Compound; Space group; Case; Method; Ionisation energy [eV]
magnesium orthosilicate (Mg2SiO4); Cmc2_1, no. 36; (100) surface plane; ML-r2SCAN; 5.58
(10-17) Ga2TaO5 surface; R-3m, no. 166; -; ML-r2SCAN+rVV10; 6.00